Compound  Space group  Theory  Estimated least direct gap [eV]
Cd₁₁Cu₃MoWO₂₀  Pm  ML-GW (G₀W₀@r2SCAN)  1.78
InRh(BO₃)₂  P-31c  ML-HSE06  4.01